1. Rh3Ni3Fe4Zn3 [Imm2]: ML-r2SCAN estimated band gap 0.0 eV
2. MnBiAgCl6 [P-31c]: ML-r2SCAN+U+rVV10 estimated band gap 3.1 eV
3. Al7Fe5Dy [Imm2]: ML-r2SCAN (remark: 4f levels left out) estimated band gap 0.0 eV
4. WSi3 [Pm-3n]: ML-r2SCAN estimated band gap 0.0 eV